These notes report only estimates from a machine-learned model of what the named methods would give, not calculations or measurements. Some random noise has been added.

At the estimated HSE06 level, the E_bind (energy cost of separating the pair) for neutral defects for F on Si's site next to Sc on Si's site in zinc-blende SiGe (F-43m, an ordered alloy) is about 2.21 eV.
Method: estimated HSE06; property: Eb (neutral defects, positive means attraction); structure: the Cl–Sc complex (Cl_Si–Sc_Si) in elemental silicon-I; value: about 3.03 eV.
In estimated HSE06, the total cluster binding energy associated with a vacant site bordered by two Zn and one Ga in substitutional positions in silicon (remark: all defects neutral) is about 5.2 eV.
The estimated HSE06 result for the binding energy (positive if they attract) (between neutral defects) of the cadmium–copper complex (Cd_Si–Cu_Si) in diamond cubic Si (Fd-3m) is about 1.25 eV.
The estimated HSE06 prediction for the interstitial-to-cluster binding energy of diamond-cubic Ge (Fd-3m) containing a single hydrogen interstitial attached to a cluster of three Ga substituted next to a vacancy (remark: all defects neutral) is 2.4 eV.
In the case of an interstitial cobalt atom next to antimony incorporated on the silicon sublattice in zinc-blende SiGe (an ordered alloy), the pairing energy (energy released on pairing) for neutral defects from estimated HSE06 is 0.8 eV.
Going by estimated HSE06, the incremental binding energy (separate cluster and interstitial minus the combined complex, all neutral) for hafnium at an interstitial site held at a vacancy whose nearest neighbours include four Bi in diamond cubic Si (Fd3̄m, No. 227) should be 0.68 eV.
The estimated HSE06 value of the binding energy (positive if they attract) (between neutral defects) for Ga on Ge's site next to Sn on Ge's site in zinc-blende SiGe (F-43m, an ordered alloy) is -0.37 eV.
If estimated HSE06 is used for the Cd(Si)–Ni(Si) pair in zinc-blende Si₀.₅Ge₀.₅ (ordered alloy phase), the resulting E_b for neutral pair from neutral constituents (positive if bound) is 0.2 eV.
